| crystal | symmetry | case | functional | remark | ionization potential [eV] |
|---|---|---|---|---|---|
| AsBi$_6$ClNi$_2$O$_{13}$ | P1 | (112) slab, from the bulk band edges | ML-r²SCAN | - | 5.65 |
| Ba$_2$K$_3$Te$_6$U | C2/m | (101) slab, from the bulk band edges | ML-HSE | - | 4.71 |
| orthorhombic DyFeO$_3$ | - | (001) slab, from the bulk band edges | ML-r²SCAN+U | 4f levels left out | 5.72 |
| K$_3$O$_8$V | I$\bar{4}$2m | (001) slab, from the bulk band edges | ML-HSE | - | 5.25 |
| ClGaGe$_4$Sb$_2$ | C2/m | (20$\bar{1}$) slab, from the bulk band edges | ML-r²SCAN+rVV10 | - | 4.95 |
| HgNa$_2$SnTe$_4$ | I$\bar{4}$ | (100) slab, from the bulk band edges | ML-HSE | - | 5.84 |
| SmBe2ScS5 | C2221 | (110) surface, from the bulk band edges | ML-r²SCAN+rVV10 | 4f levels left out | 6.08 |
| AuInSiTe4 | C2 | (130) surface, from the bulk band edges | ML-r²SCAN | - | 5.34 |
| BrLaMoO$_4$ | P$\bar{1}$ | (010) slab, from the bulk band edges | ML-r²SCAN | - | 7.27 |
| PbS$_2$SrTe$_2$ | P6/mmm | (21$\bar{3}$1) slab, from the bulk band edges | ML-r²SCAN | - | 4.78 |
| BiFO$_6$P$_2$ | P2$_1$/c | (100) slab, from the bulk band edges | ML-r²SCAN+rVV10 | - | 8.12 |
| NiB4Se7 | Cmcm | (101) surface, from the bulk band edges | ML-r²SCAN+U | - | 5.48 |
| Ca$_3$N$_3$Tl | Cmcm | (001) slab, from the bulk band edges | ML-HSE | - | 4.03 |
| AgGaP$_2$ | I$\bar{4}$2d | (100) slab, from the bulk band edges | ML-r²SCAN | - | 5.01 |
| RhSnTe | Pbca | (010) slab, from the bulk band edges | ML-r²SCAN | - | 5.01 |
| La2NiO5 | P21/c | (001) surface, from the bulk band edges | ML-HSE | - | 6.29 |
| Na5Ca3Ag6Br17 | C2/c | (110) surface, from the bulk band edges | ML-r²SCAN+rVV10 | - | 6.36 |
| CaHg$_2$Te$_3$ | Cmc2$_1$ | (010) slab, from the bulk band edges | ML-r²SCAN+rVV10 | - | 5.44 |
| H$_4$I$_2$KN | I4$_1$/amd | (112) slab, from the bulk band edges | ML-HSE | - | 6.25 |
| GeNiS$_2$Te | C2/m | (20$\bar{1}$) slab, from the bulk band edges | ML-r²SCAN+rVV10 | - | 5.38 |
| Cl$_2$Mg | P4$_2$/mnm | (110) slab, from the bulk band edges | ML-HSE | - | 9.23 |
| AgGa$_3$P$_2$Se$_2$ | P$\bar{4}$m2 | (001) slab, from the bulk band edges | ML-r²SCAN | - | 4.71 |
| CaK$_2$O$_{10}$Si$_4$ | P$\bar{1}$ | (121) slab, from the bulk band edges | ML-HSE | - | 7.62 |
| Hf$_2$O$_6$Zr | C2/c | (31$\bar{1}$) slab, from the bulk band edges | ML-r²SCAN | - | 7.27 |